Surrogate-model predictions

With estimated HSE06, we obtain for a defect pair of an interstitial Cl atom and a Sb monovacancy (Cl_i–V_Sb) in zinc-blende GaSb an E_bind ((V_Sb–Cl_i)⁰ formed from V_Sb⁺ + Cl_i⁻, positive if bound) of 1.73 eV.

With surrogate HSE06, we obtain for a defect pair of P replacing O and Hf replacing Al (PO–HfAl) in alpha-Al2O3 in R-3c an E_bind (neutral defects, positive if bound) of 4.06 eV.

With ML-HSE06, we obtain for a defect pair of an interstitial N atom and La replacing Zn (N_i–La_Zn) in zinc-blende SZn an E_bind ((La_Zn–N_i)⁰ formed from La_Zn⁺ + N_i⁻, positive if bound) of 0.85 eV.

With surrogate HSE06, we obtain for a defect pair of an interstitial F atom and a Si antisite on the O site (F_i–Si_O) in α-quartz O2Si in P3_221 an E_bind ((Si_O–F_i)³⁻ formed from Si_O²⁻ + F_i⁻, positive if bound) of -0.22 eV.

With surrogate HSE06, we obtain for a defect pair of an interstitial C atom and Mg replacing Sn (C_i–Mg_Sn) in rutile O2Sn an E_bind ((Mg_Sn–C_i)²⁺ formed from Mg_Sn²⁻ + C_i⁴⁺, positive if bound) of 4.93 eV.

Calculations on a defect pair of Nb replacing Si and Be replacing Si (NbSi–BeSi) in zircon (O4SiZr) with surrogate HSE06 yield an E_bind ((Be_Si–Nb_Si)⁻ formed from Be_Si²⁻ + Nb_Si⁺, positive if bound) of 0.92 eV.

Calculations on a defect pair of Mo replacing Ga and In replacing Ga (MoGa–InGa) in beta-Ga2O3 in C2/m with ML-estimated HSE06 yield an E_bind ((In_Ga–Mo_Ga)⁺ formed from In_Ga⁰ + Mo_Ga⁺, positive if bound) of -0.01 eV.

With ML-HSE06, we obtain for La on Hf's site next to Ta on Hf's site in HfSiO4 in I41/amd an E_bind (neutral defects, positive if bound) of 4.74 eV.

Calculations on a defect pair of an interstitial Cl atom and Si replacing S (Cl_i–Si_S) in 2H-S2W in P6_3/mmc with ML-predicted HSE06 yield an E_bind ((Si_S–Cl_i)⁰ formed from Si_S⁻ + Cl_i⁺, positive if bound) of 1.59 eV.

With surrogate HSE06, we obtain for a defect pair of Te replacing O and Ga replacing Hf (TeO–GaHf) in HfO4Zr in Pc (an ordered alloy) an E_bind ((Ga_Hf–Te_O)⁺ formed from Ga_Hf⁻ + Te_O²⁺, positive if bound) of 1.86 eV.

With ML-estimated HSE06, we obtain for Zn on Si's site next to interstitial N in diamond cubic Si in Fd-3m an E_bind (E_F = E_v + E_g/2, positive if bound) of 1.57 eV.

With ML-HSE06, we obtain for Cu on Sn's site next to Mo on Sn's site in α-SnO in P4/nmm an E_bind ((Cu_Sn–Mo_Sn)⁺ formed from Cu_Sn⁻ + Mo_Sn²⁺, positive if bound) of 0.66 eV.

With surrogate HSE06, we obtain for a defect pair of an interstitial Fe atom and S replacing O (Fe_i–S_O) in baddeleyite-type HfO2 an E_bind ((S_O–Fe_i)⁻ formed from S_O⁰ + Fe_i⁻, positive if bound) of 0.61 eV.

With ML-predicted HSE06, we obtain for a defect pair of an interstitial Cr atom and an interstitial Co atom (Cr_i–Co_i) in wurtzite AlN an E_bind ((Co_i–Cr_i)⁺ formed from Co_i⁺ + Cr_i⁰, positive if bound) of 0.8 eV.

With ML-predicted HSE06, we obtain for a defect pair of an interstitial Li atom and Ga replacing Zr (Li_i–Ga_Zr) in monoclinic O2Zr in P2_1/c an E_bind (n-type limit, E_F = E_c, positive if bound) of 0.75 eV.

With estimated HSE06, we obtain for interstitial Cl next to interstitial Cl in zinc-blende InP in F-43m an E_bind (neutral defects, positive if bound) of 1.21 eV.

Calculations on a defect pair of an interstitial Li atom and P replacing Si (Li_i–P_Si) in 4H-CSi with surrogate HSE06 yield an E_bind ((P_Si–Li_i)²⁺ formed from P_Si⁺ + Li_i⁺, positive if bound) of -0.43 eV.

With ML-HSE06, we obtain for Y on Mg's site next to interstitial Li in MgO in Fm-3m an E_bind ((Y_Mg–Li_i)⁺ formed from Y_Mg⁰ + Li_i⁺, positive if bound) of 0.08 eV.

Calculations on B on Si's site next to C on Si's site in beta-Si3N4 in P63/m with surrogate HSE06 yield an E_bind ((B_Si–C_Si)²⁻ formed from B_Si⁻ + C_Si⁻, positive if bound) of -0.15 eV.

With estimated HSE06, we obtain for La on In's site next to interstitial Co in InGaZnO4 in P2/m (an ordered alloy) an E_bind (neutral defects, positive if bound) of 0.13 eV.

With ML-estimated HSE06, we obtain for C on Ga's site next to Y on Ga's site in wurtzite GaN in P63mc an E_bind (neutral defects, positive if bound) of 0.75 eV.

Calculations on a defect pair of Mg replacing Ca and Li replacing Ca (MgCa–LiCa) in CaF2 in Fm-3m with surrogate HSE06 yield an E_bind ((Li_Ca–Mg_Ca)⁻ formed from Li_Ca⁻ + Mg_Ca⁰, positive if bound) of 0.17 eV.

With ML-predicted HSE06, we obtain for a defect pair of Sc replacing Be and Fe replacing Be (ScBe–FeBe) in α-BeO an E_bind ((Fe_Be–Sc_Be)²⁻ formed from Fe_Be⁻ + Sc_Be⁻, positive if bound) of 1.24 eV.

Calculations on a defect pair of an interstitial C atom and Ga replacing Sc (C_i–Ga_Sc) in cubic O3Sc2 in Ia-3 with ML-estimated HSE06 yield an E_bind ((Ga_Sc–C_i)³⁻ formed from Ga_Sc⁻ + C_i²⁻, positive if bound) of 0.61 eV.

Calculations on a defect pair of Ca replacing Ga and Be replacing Ga (CaGa–BeGa) in CuAu-I ordered As2GaIn in P-4m2 (an ordered alloy) with ML-predicted HSE06 yield an E_bind (p-type limit, E_F = E_v, positive if bound) of 0.14 eV.

With ML-predicted HSE06, we obtain for O on Zn's site next to a vacancy of Zn in wurtzite ZnO in P63mc an E_bind (neutral defects, positive if bound) of 2.85 eV.

Calculations on a defect pair of an interstitial Fe atom and O replacing Se (Fe_i–O_Se) in 2H-Se2W with surrogate HSE06 yield an E_bind (neutral defects, positive if bound) of 0.13 eV.

With ML-estimated HSE06, we obtain for a defect pair of N replacing Si and Cu replacing Ge (NSi–CuGe) in zinc-blende GeSi in F-43m (an ordered alloy) an E_bind ((Cu_Ge–N_Si)⁰ formed from Cu_Ge⁻ + N_Si⁺, positive if bound) of 1.4 eV.

With surrogate HSE06, we obtain for Ag on Ga's site next to Mg on Ga's site in zinc-blende GaAs in F-43m an E_bind ((Ag_Ga–Mg_Ga)⁰ formed from Ag_Ga⁰ + Mg_Ga⁻ + h⁺, positive if bound) of 0.19 eV.

With ML-estimated HSE06, we obtain for a defect pair of Cu replacing Mo and Be replacing Mo (CuMo–BeMo) in 2H-MoS2 in P6_3/mmc an E_bind (p-type limit, E_F = E_v, positive if bound) of 1.01 eV.

With surrogate HSE06, we obtain for a defect pair of Hf replacing Y and Cl replacing O (HfY–ClO) in bixbyite O3Y2 an E_bind ((Cl_O–Hf_Y)⁻ formed from Cl_O⁻ + Hf_Y⁰, positive if bound) of 0.71 eV.

Calculations on B on Ti's site next to P on Ti's site in anatase TiO2 in I41/amd with ML-estimated HSE06 yield an E_bind (neutral defects, positive if bound) of 3.23 eV.